Estimates, from a fitted model

# ML-estimated highest phonon frequency [cm-1]; ML-estimated Debye temperature [K]
Rb2KSc0.95La0.05F6: 510 293
K0.98Ca0.04FeMn0.02Zn0.01S1.96: 410 239
KFeC2: 1500 300
Ga2Zn5Al4Te14: 330 218
Ba2KIO6: 720 323
Ni4O3: 550 464
In2.085S2.85Se0.15: 360 239
GaInSe3: 280 203
Nd3Sr6H19: 1300 372
Cr2Li3HO8: 1500 383
VGaCa2O6: 810 558
Mg2P3: 450 492
Pt2InI: 190 136
Pnma MgSi1.6Ge0.4B12: 1000 1046
Ce4Pr2SO8: 500 349
Sn2BaO5: 760 407